Estimates, from a fitted model

Columns: ML-estimated coefficient of linear thermal expansion [10⁻⁶/K]; ML-estimated melting temperature T_m [kelvin]; ML-estimated thermal conductivity [W/(m K)]; ML-estimated mean atomic volume [Å³/atom]
CeGeO<sub>4</sub> (cerium(IV) germanate), 5.9, 1800, 8.0, 12.67
ErAsO<sub>4</sub>, 5.4, 1900, 9.2, 12.83
Ge3Bi2S6 (R3m), 13.2, 890, 0.88, 23.5
rhombohedral Hg<sub>2</sub>SiO<sub>4</sub> (R-3), 10.1, 1100, 2.25, 13.89
cadmium indium selenide (CdIn<sub>6</sub>Se<sub>10</sub>), 10.2, 1200, 1.57, 27.8
Cd<sub>3</sub>N<sub>2</sub> (cadmium nitride), 14.0, 1200, 6.5, 15.48
Si<sub>2</sub>Rh, 8.7, 1600, 42.1, 14.69
Fe<sub>1.92</sub>Ge<sub>0.08</sub>N<sub>0.658</sub>C<sub>0.262</sub>, 15.5, 1300, 5.9, 9.87
LuVSe4 (I41/amd), 10.5, 1400, 1.88, 24.3
Ru<sub>2</sub>CeNP, 9.5, 1800, 5.0, 14.90
NaZr<sub>2</sub>SbO<sub>6</sub>, 9.2, 1600, 1.70, 13.48
Cr8N, 8.7, 1800, 10.3, 11.37
potassium zinc niobium oxide (KZnNbO<sub>4</sub>), 14.4, 1400, 1.68, 16.15
niobium tungsten arsenide (Nb<sub>0.97</sub>W<sub>0.03</sub>As), 7.8, 2200, 10.4, 17.27
RuSe<sub>1.176</sub>S<sub>0.784</sub>, 8.3, 1700, 11.2, 16.22
Fe<sub>0.85</sub>Co<sub>0.15</sub> intermetallic, 11.1, 1700, 73, 11.78
zinc scandium oxide (ZnSc<sub>2</sub>O<sub>4</sub>), 8.0, 2300, 8.7, 11.83
Fe0.79Ba0.21, 12.3, 1300, 8.1, 18.14
V0.86Ti0.14, 8.9, 1900, 18.2, 14.26
KGaS<sub>2</sub> (potassium thiogallate), 19.8, 1200, 2.77, 24.9
sodium iron cobalt oxide (Na<sub>0.98</sub>Fe<sub>0.6</sub>Co<sub>0.4</sub>O<sub>2</sub>), 9.6, 1500, 6.4, 10.35
strontium antimonide (SrSb), 16.3, 1500, 1.82, 36.1
sodium silver fluoride (Na<sub>0.97</sub>Ag<sub>0.03</sub>F), 33.2, 1100, 8.2, 12.71
Ba0.25Ca0.75Se2, 16.5, 1300, 1.18, 27.2